Estimated by a model fitted to DFT

I4/mcm CuAl2(101) on Im-3m Ra(100) by ML-predicted r2SCAN+rVV10 -> work of separation per unit area 1.4 J m⁻²
cubic NiMnSb(100) on hexagonal InGaO₃(112̄0) by ML-predicted r2SCAN+rVV10 (remark: this method failed a lab check: work of separation) -> work of separation per unit area 2.3 J m⁻²
cubic ScPt₃(111) on rhombohedral TeO₃(0001) by ML-predicted r2SCAN+rVV10 (remark: this method failed a lab check: work of separation) -> work of separation per unit area 3.5 J m⁻²
tetragonal TaMoN(001) on hexagonal Ti(101̄0) by ML-predicted r2SCAN+rVV10 -> work of separation per unit area 3.4 J m⁻²